Learned estimates of DFT results for materials that may not exist:

Calculations on Fm-3m LiBr(100) on Fm-3m Rb2Te(111) with ML-r2SCAN+rVV10 with HSE06 band edges yield a valence-band edge of the film above that of the substrate of -3.09 eV.

With ML-r2SCAN+rVV10 with HSE06 band edges, we obtain for P-3m1 ZrS2(0001) on Pnma MoO3(100) a valence-band edge of the film above that of the substrate of 2.41 eV.

Calculations on I4mm BaSrTi2O6(100) [perovskite (110)] on Imma NiFe2O4(100) [spinel (110)] with ML-r2SCAN+rVV10 with HSE06 band edges yield a valence-band edge of the film above that of the substrate of -1.09 eV.

With ML-r2SCAN+rVV10 with HSE06 band edges, we obtain for the orthorhombic CsO(011)/cubic ScPdSb(110) heterojunction a valence-band edge of the film above that of the substrate of -0.90 eV.

With ML-r2SCAN+rVV10 with HSE06 band edges, we obtain for Fm-3m Li2S(111) on Pm-3m SrTiO3(110) a valence-band edge of the film above that of the substrate of 1.71 eV.

Calculations on F-43m ScPdSb(100) on F-43m ScPtSb(110) with ML-r2SCAN+rVV10 with HSE06 band edges yield a valence-band edge of the film above that of the substrate of -0.09 eV.

With ML-r2SCAN+rVV10 with HSE06 band edges, we obtain for the cubic Ca₃BiN(100)/orthorhombic Sr₂SnS₄(010) heterojunction a valence-band edge of the film above that of the substrate of 3.15 eV.

With ML-r2SCAN+rVV10 with HSE06 band edges, we obtain for the InSe(0001) (P6₃/mmc)/rock-salt NaH(100) heterojunction a valence-band edge of the film above that of the substrate of -0.51 eV.

Calculations on the rhombohedral Ge₄As₂Te₇(0001)/monoclinic Bi₂In₄S₉(001) heterojunction with ML-r2SCAN+rVV10 with HSE06 band edges yield a valence-band edge of the film above that of the substrate of 1.39 eV.

Calculations on the cubic CoAl₂O₄(100)/orthorhombic TcP₃(100) heterojunction with ML-r2SCAN+rVV10 with HSE06 band edges yield a valence-band edge of the film above that of the substrate of -1.70 eV.

With ML-r2SCAN+rVV10 with HSE06 band edges, we obtain for the hexagonal MoS₂(0001)/cubic Rb₂PtCl₆(111) heterojunction a valence-band edge of the film above that of the substrate of 1.83 eV.

Calculations on the trigonal ThCu₂P₂(0001)/cubic ZnSe(110) heterojunction with ML-r2SCAN+rVV10 with HSE06 band edges yield a valence-band edge of the film above that of the substrate of 1.04 eV.